Approximate values from a learned model for real and hypothetical materials:

TiGe₂(010) (Fddd) deposited on AlGaN₂(100) (Pmc2₁) [wurtzite (11-20)]
functional: ML-r2SCAN+rVV10
shortest distance across: 1.94 Å

Ni₃Sn₄(20-1) (C2/m) deposited on Ca₃SiO(110) (Pnma)
functional: ML-r2SCAN+rVV10
shortest distance across: 2.28 Å

Na(110) (Im-3m) deposited on TiO₂(112) (I4₁/amd)
functional: ML-r2SCAN+rVV10
shortest distance across: 2.24 Å

P-3m1 NiTe2(0001) on Cmcm SrSn(010)
functional: ML-r2SCAN+rVV10
shortest distance across: 3.21 Å

CdGeAs₂(100) (I-42d) deposited on CuInS₂(110) (I-42d)
functional: ML-r2SCAN+rVV10
shortest distance across: 2.34 Å

C(0001) (P6₃/mmc) deposited on MoC(10-10) (P-6m2)
functional: ML-r2SCAN+rVV10
shortest distance across: 3.20 Å

Na₂Te(110) (Fm-3m) deposited on Li₂CeP₂(0001) (P-3m1)
functional: ML-r2SCAN+rVV10
shortest distance across: 2.74 Å

Li₂CN₂(101) (I4/mmm) deposited on Pt₂Si(100) (I4/mmm)
functional: ML-r2SCAN+rVV10
shortest distance across: 1.89 Å

Fe₂O₃(0001) (R-3c) deposited on GaPO₄(10-10) (P3₁21)
functional: ML-r2SCAN+rVV10
shortest distance across: 1.89 Å

LiCl(100) (Fm-3m) deposited on HfO(110) (Pm-3m)
functional: ML-r2SCAN+rVV10
shortest distance across: 2.03 Å

R-3m La2GeI2(0001) on P63/mmc Ti2AlC(0001)
functional: ML-r2SCAN+rVV10
shortest distance across: 2.80 Å

Ru(10-10) (P6₃/mmc) deposited on SiGe(110) (F-43m), coincidence cell 2
functional: ML-r2SCAN+rVV10
shortest distance across: 2.32 Å

Pm-3m KHgF3(100) on Pnnm FeSe2(001), fit 2
functional: ML-r2SCAN+rVV10
shortest distance across: 1.82 Å

P21/m ZrSe3(001) on P-3m1 La2O3(01-11)
functional: ML-r2SCAN+rVV10
shortest distance across: 3.24 Å

Cmcm NbB(010) on P63/mmc MgMoN2(10-14), fit 2
functional: ML-r2SCAN+rVV10
shortest distance across: 2.09 Å

LaZn₅(0001) (P6/mmm) deposited on KCl(100) (Fm-3m)
functional: ML-r2SCAN+rVV10
shortest distance across: 2.74 Å